Rough figures, taken from calculations and perturbed at random

compound; case; functional; remark; result
theta-Al2O3; nearest-neighbor Si_Al–Va_O pair; approximate HSE06 hybrid DFT; Si_Al–v_O(+3) has rearranged away from the named sites; E_bind for Si_Al (q = +1) + Va_O (q = +2) -> (Si_Al-Va_O) (q = +3) (energy released on pairing) -0.49 eV
monoclinic ZrO2; nearest-neighbor C_O–H_i pair; approximate HSE06 hybrid DFT; -; E_bind for C_O (q = -2) + H_i (q = +1) -> (C_O-H_i) (q = -1) (energy released on pairing) 1.78 eV